{"formula": "melt-quenched amorphous Si0.87Al0.13O1.74N0.13", "xc": "ML-HSE06", "remark": "a learned potential made the glass", "estimated gap with tail states [eV]": 5.49}
{"formula": "amorphous Ta52Si48 oxide", "xc": "ML-r²SCAN", "remark": "a learned potential made the glass", "estimated gap with tail states [eV]": 3.96}
{"formula": "non-crystalline P0.9Y0.1O1.407N0.662", "xc": "ML-r²SCAN", "remark": "a learned potential made the glass", "estimated gap with tail states [eV]": 3.70}
{"formula": "melt-quenched amorphous Ga13Ge27Se60 (at.%)", "xc": "ML-r2SCAN+D3", "remark": "a learned potential made the glass", "estimated gap without tail states [eV]": 1.71}